Estimates for ideal, clean interfaces

compound & method & remark & W_sep [J m-2] \\
\hline
Aem2 Ta3S2 (010)/P4/nmm lanthanum copper oxysulfide (001) stack & estimated r²SCAN+rVV10 & this method failed a lab check: work of separation & 0.76 \\
C2/m Nb2Se (100)/P4/mmm NbRu (101) stack & estimated r²SCAN+rVV10 & - & 2.95 \\
I4/mcm Cr5B3 (001)/Fm-3m palladium (100) stack & estimated r²SCAN+rVV10 & - & 5.45 \\
Pm-3m TbMg (100)/Fd-3m YPt2 (111) stack & estimated r²SCAN+rVV10 & - & 3.44 \\
Im-3m niobium (110)/I41/amd lutetium phosphate (110) stack & estimated r²SCAN+rVV10 & this method failed a lab check: work of separation & 1.33 \\
Im-3m Cr(100) on Pm-3n Mo3Si(111) & estimated r²SCAN+rVV10 & - & 4.06 \\
Pnnm Pd2B (101)/Fm-3m aluminum (111) stack & estimated r²SCAN+rVV10 & - & 2.81 \\
Pm-3n trimolybdenum silicide (100)/P6/mmm YCo5 (10-10) stack & estimated r²SCAN+rVV10 & - & 4.79 \\
Pm-3m Sc3InN(110) on P63/mmc MnBi(10-10) & estimated r²SCAN+rVV10 & - & 2.07 \\
I41md niobium phosphide (101)/Pnma ZrPtGe (001) stack & estimated r²SCAN+rVV10 & - & 3.3 \\
I4/mcm Pt3Ge(101) on Cmcm Pd3Te2(010) & estimated r²SCAN+rVV10 & - & 2.2 \\
I4/mmm MoSi2(110) on Pm-3m ThRh3(111) & estimated r²SCAN+rVV10 & - & 3.85 \\
P213 PdGa (100)/Fm-3m platinum (100) stack & estimated r²SCAN+rVV10 & - & 3.72 \\
P63mc molybdenum mononitride (10-10)/R32 trinickel diselenide (10-11) stack & estimated r²SCAN+rVV10 & - & 1.78 \\
Im-3m vanadium (100)/P213 RuGe (100) stack & estimated r²SCAN+rVV10 & this method failed a lab check: work of separation & 4.43 \\
P63/mmc rhenium (10-10)/P4/nmm tin monoxide (001) stack & estimated r²SCAN+rVV10 & this method failed a lab check: work of separation & 1.45 \\